Estimates for ideal, clean interfaces

{"formula": "Pm-3m SrMg(110) on P63/mmc Hf2S(10-10)", "xc": "estimated r2SCAN+rVV10", "interfacial work of separation [J/m2]": 1.57}
{"formula": "Pd(111)/TaGe2(0001) interface", "xc": "estimated r2SCAN+rVV10", "interfacial work of separation [J/m2]": 4.12}
{"formula": "BaTe(100)/CaCN2(01-12) interface", "xc": "estimated r2SCAN+rVV10", "interfacial work of separation [J/m2]": 0.44}
{"formula": "CoPt(001)/YSi(111) interface", "xc": "estimated r2SCAN+rVV10", "interfacial work of separation [J/m2]": 3.55}
{"formula": "Fm-3m Ni(100) on I4/mmm Sr2TiO4(001)", "xc": "estimated r2SCAN+rVV10", "remark": "this method failed a lab check: work of separation", "interfacial work of separation [J/m2]": 0.91}
{"formula": "Cu(100)/Sc4C3(110) interface", "xc": "estimated r2SCAN+rVV10", "remark": "this method failed a lab check: work of separation", "interfacial work of separation [J/m2]": 2.29}
{"formula": "NiAl(111)/PtTe2(0001) interface", "xc": "estimated r2SCAN+rVV10", "interfacial work of separation [J/m2]": 1.85}
{"formula": "MgH2(110)/cubic ZrO2(111) interface", "xc": "estimated r2SCAN+rVV10", "interfacial work of separation [J/m2]": 1.03}
{"formula": "MgO(100)/CaP(10-10) interface", "xc": "estimated r2SCAN+rVV10", "interfacial work of separation [J/m2]": 0.84}
{"formula": "B-terminated ScB2(0001)–Sc(0001) interface", "xc": "estimated r2SCAN+rVV10", "remark": "this method has passed no lab check, and failed one on pairs that react", "interfacial work of separation [J/m2]": 7.32}
{"formula": "TiRu(111)/SnO(001) interface", "xc": "estimated r2SCAN+rVV10", "remark": "this method failed a lab check: work of separation", "interfacial work of separation [J/m2]": 1.98}
{"formula": "ScSe(100)/HfW2(111) interface", "xc": "estimated r2SCAN+rVV10", "interfacial work of separation [J/m2]": 2.34}
{"formula": "ZrSiS(001)/hexagonal CdS(11-20) interface", "xc": "estimated r2SCAN+rVV10", "remark": "this method failed a lab check: work of separation", "interfacial work of separation [J/m2]": 0.36}
{"formula": "Pb(100)/KMgF3(100) interface", "xc": "estimated r2SCAN+rVV10", "remark": "this method failed a lab check: work of separation", "interfacial work of separation [J/m2]": 0.29}
{"formula": "CdTe(100)/BP(110) interface", "xc": "estimated r2SCAN+rVV10", "interfacial work of separation [J/m2]": 0.38}
{"formula": "hexagonal MoS2(0001)/CuInTe2(103) interface", "xc": "estimated r2SCAN+rVV10", "interfacial work of separation [J/m2]": 0.19}
{"formula": "V(110)/KTbS2(10-11) interface", "xc": "estimated r2SCAN+rVV10", "remark": "this method failed a lab check: work of separation", "interfacial work of separation [J/m2]": 1.7}
{"formula": "Fm-3m CaTe(100) on P3121 GeO2(01-11)", "xc": "estimated r2SCAN+rVV10", "interfacial work of separation [J/m2]": 1.37}
{"formula": "Cmcm BaPd(010) on P-62m TaN(10-10)", "xc": "estimated r2SCAN+rVV10", "interfacial work of separation [J/m2]": 2.28}
{"formula": "4H-structured SiC(10−10)–Sn(100) interface", "xc": "estimated r2SCAN+rVV10", "remark": "this method failed its lab check", "interfacial work of separation [J/m2]": 2.17}
{"formula": "Nb5Se4(110)/PdHg(101) interface", "xc": "estimated r2SCAN+rVV10", "interfacial work of separation [J/m2]": 1.21}
{"formula": "Cu2GeTe3(010)/rhombohedral InSe(0001) interface", "xc": "estimated r2SCAN+rVV10", "remark": "this method failed a lab check: work of separation", "interfacial work of separation [J/m2]": 0.21}
{"formula": "cubic La(111)/monoclinic HfO2(11-1) interface", "xc": "estimated r2SCAN+rVV10", "remark": "this method failed a lab check: work of separation", "interfacial work of separation [J/m2]": 1.66}
{"formula": "TiPtGe(110)/Ba3MgNb2O9(11-20) interface", "xc": "estimated r2SCAN+rVV10", "interfacial work of separation [J/m2]": 2.06}